Calculated results with some random noise added

approximate HSE06 gives the F–Al complex (F(i)–Al(Ga)) in monoclinic InGaZnO4 (P2/m) (alloy with ordered site occupancy) (remark: Al_Ga–F_i(+1) can rearrange into a lower defect; Al_Ga–F_i can rearrange into a lower defect) a transition level above valence band (+1/0) of 0.05 eV.
approximate HSE06 gives the vacancy–Sc complex (V(O)–Sc(Hf)) in m-HfO2 a transition level above valence band (0/-1) of 4.41 eV.